ML-r2SCAN meta-GGA gives orthorhombic Dy₃Ni₄Si₄ (Immm) a longitudinal wave velocity of 5.42 km/s.
ML-r2SCAN meta-GGA predicts that Pd2GeP (Pmc21) has a lowest free-carrier plasma energy of 4.33 eV.
ML-r2SCAN meta-GGA gives Zr3Rh2Zn (P4/mmm) an imaginary part of the interband dielectric function at 3 eV of 9.8.
ML-r2SCAN+rVV10 predicts that C12H14O4Cd (Cc) has a minimum phonon thermal conductivity of 0.99 W m⁻¹ K⁻¹.
ML-r2SCAN+rVV10 predicts that monoclinic calcium triphosphide (CaP₃) (C2/m) has a Poisson's ratio (μ) of 0.260.
ML-r2SCAN meta-GGA predicts that orthorhombic AlRh₃ (Pmmn) has a C11 of 379 GPa.
ML-r2SCAN meta-GGA gives YHf4Nb5 (P4/mmm) an ε′(633 nm) of -6.8.
ML-HSE06 hybrid DFT predicts that the trigonal BaZnSc₂O₈ (101̄0) surface (P3̄m1) (from the bulk band edges) has an E_vac − E_CBM of 2.01 eV.
ML-r2SCAN+U gives orthorhombic Gd₃NaO₆ (Amm2) a maximum magnetic moment on an individual atom of 6.9 μB.
ML-r2SCAN meta-GGA predicts that monoclinic La₂Cr₃Zr (C2/c) has a maximum plasma energy ħω_p of 2.28 eV.
ML-r2SCAN meta-GGA gives orthorhombic Sr₂Ba₃Au (Fmmm) an electronic density of states at the Fermi level N(E_F) of 0.90 per eV per atom.
ML-r2SCAN shifted to the HSE06 gap gives orthorhombic RaLa₂O₄ (Pnma) an estimated onset–gap separation (E_onset − E_gap) of 0.482 eV.